ScIn5S6IBr in P2_1/m by ML-DFT-r2SCAN => static relative permittivity 20.6
ScAsO4 in C222_1 by ML-DFT-r2SCAN => static relative permittivity 8.6
Ag2UO2(PO4)2 in C2/m by ML-DFT-r2SCAN => static relative permittivity 9.2
Cd4TeS3 in P-43m by ML-r2SCAN and r2SCAN+rVV10 => static relative permittivity 9.6
weberite-type Ca2Sb2O7 by ML-DFT-r2SCAN => static relative permittivity 15.8
Na4AlIn2FeO8 in I-4 by ML-r2SCANh => static relative permittivity 7.6
KGaS2 in R-3m by ML-r2SCAN and r2SCAN+rVV10 => static relative permittivity 13.9
Fe2(CO3)3 in R3 by ML-r2SCAN+U and HSE06 => static relative permittivity 8.9
Cs2Zr(IO3)6 in R-3 by ML-DFT-r2SCAN => static relative permittivity 13.2
LaCuCdP2 in P3m1 by ML-DFT-r2SCAN => static relative permittivity 26.5
Nb6V3O11 in P1 by ML-r2SCAN+U, with HSE06's ε∞ => static relative permittivity 16.0
CaSbS2Br in C2/m by ML-r2SCAN+rVV10 and PBEsol+U => static relative permittivity 26.7
Cs3RbHf2O6 in R-3 by ML-DFT-r2SCAN => static relative permittivity 11.2
Th4AgTe6PtAuF10 in P1 by ML-DFT-r2SCAN => static relative permittivity 21.5
CuBS2 in P2_1 by ML-DFT-r2SCAN => static relative permittivity 10.0
BeSi5Mo2O14 in P-4 by ML-DFT-r2SCAN => static relative permittivity 5.31